Crystal; Symmetry; System; Method; Result
Cs1 O8 V3; P21/m; -; ML-r²SCAN; isotopically pure average lattice thermal conductivity at 300 K (r2SCAN, BTE) 1.6 W/m·K
Fe24 Ru7 Sb1; Amm2; -; ML-r²SCAN; predicted E_gap 0.0 eV
Li1 Te2 Ti1; P-3m1; (01-11) face; ML-r²SCAN; E_vac − E_F 4.1 eV
B4 O12 Th3; I-43d; V(B)[0], B-rich growth conditions; ML-r²SCAN; ΔE_f 9.2 eV